Machine-learning estimates, not calculations

{"compound": "F-43m ErAuSn(110) on F-43m GaN(110)", "method": "ML-predicted r²SCAN+rVV10", "work of separation [J/m²]": 2.23}
{"compound": "Rh (001) on a Ti₂N (110) substrate", "method": "ML-predicted r²SCAN+rVV10", "remark": "this method has passed no lab check, and failed one on pairs that react", "work of separation [J/m²]": 4.89}